Estimated by a model fitted to DFT

Sr(111) on top of LiTaO3(11−20) was studied in surrogate r2SCAN+rVV10 (remark: this method failed a lab check: a work of adhesion's change between two substrates), where its work of separation equals 1.42 J/m².

NiS(11-20) (R3m) deposited on TiSb2(110) (I4/mcm) was studied in surrogate r2SCAN+rVV10, where its work of separation equals 1.83 J/m².